Estimates, from a fitted model

For each compound: ML-estimated band gap [eV]; ML-estimated formation enthalpy [eV/atom]; ML-estimated Young's modulus [gigapascals]; ML-estimated Debye temperature [kelvins]
K0.95Zn0.02Ge1.98Ga0.05N3: 3.2 -0.39 183 527
Cs2Sn3ZnTe8: 1.2 -0.54 23.0 129
Ag2SrSiSe4: 1.6 -0.85 41.4 183
Cs4CdGa2Ni6Se12: 1.0 -0.76 35.4 172
SeO: 3.1 -0.55 27.5 189
Na1.6Cs2.4HgP2: 1.3 -0.48 23.0 150
Al0.51Ga0.49P: 2.4 -0.65 128 472
Ca0.19SSn0.81: 1.2 -0.83 56 248